Estimated by a model fitted to DFT

Formula  Method  Remark  Work of separation [J/m²]
orthorhombic CsPbBr3(010) deposited on Na2PtO2(001)  ML-predicted r²SCAN+rVV10  -  0.5
PdSe2(001) deposited on NaCl(100)  ML-predicted r²SCAN+rVV10  -  0.2
Pm-3m YZn(100) on Pm-3m ScPt(110)  ML-predicted r²SCAN+rVV10  -  2.4
Pm-3n V3Sb(100) on R-3c Zr3O(10-11)  ML-predicted r²SCAN+rVV10  -  3.5
β-Co(111) deposited on Nb3Ge(111)  ML-predicted r²SCAN+rVV10  -  3.6
Pb(111)/C49-type HfSi2(101)  ML-predicted r²SCAN+rVV10  this method has passed no lab check, and failed one on pairs that react  1.3
TaP(001) deposited on Nb21S8(100)  ML-predicted r²SCAN+rVV10  -  4.5
Nb6C5(11-1) deposited on Ni3Sn4(001)  ML-predicted r²SCAN+rVV10  -  2.8
Sr(111) on VB(101) (CrB structure)  ML-predicted r²SCAN+rVV10  this method has passed no lab check, and failed one on pairs that react  2.1
Sr2NI(10-14) deposited on TiNiSn(110)  ML-predicted r²SCAN+rVV10  -  1.3
Li2CeP2(10-11) deposited on BaO(100)  ML-predicted r²SCAN+rVV10  -  0.9
P-6m2 TaN(11-20) on Pm-3m ScAl3(111)  ML-predicted r²SCAN+rVV10  -  3.4
cubic TaN(100) deposited on MgPd(111)  ML-predicted r²SCAN+rVV10  -  2
NdHg(110) deposited on TaAs2(10-1)  ML-predicted r²SCAN+rVV10  -  2
ScF3(110) deposited on Sr2NBr(10-14)  ML-predicted r²SCAN+rVV10  -  0.6
In(001) deposited on zinc-blende BN(110)  ML-predicted r²SCAN+rVV10  this method failed a lab check: work of separation  0.4
P6/mmm YB2(11-20) on Cmce Bi2TeO6(010)  ML-predicted r²SCAN+rVV10  this method failed a lab check: work of separation  3.2
YSb(100) deposited on BaO2(001)  ML-predicted r²SCAN+rVV10  this method failed a lab check: work of separation  0.7
BiI3(01-12) deposited on SrTa2O6(100)  ML-predicted r²SCAN+rVV10  -  0.4
Na2S(110) deposited on Ca3AsN(100)  ML-predicted r²SCAN+rVV10  -  0.6
TaSi2(0001) deposited on In(110)  ML-predicted r²SCAN+rVV10  -  1.8
Pm-3m TiRe(100) on I-42d SiO2(001)  ML-predicted r²SCAN+rVV10  this method failed a lab check: work of separation  2.5
Pt(111) on Zr-ended Zr2SnC(0001) (211 MAX structure)  ML-predicted r²SCAN+rVV10  this method has passed no lab check, and failed one on pairs that react  5.9
ZrS3(001) deposited on Zn2PN3(100)  ML-predicted r²SCAN+rVV10  -  0.5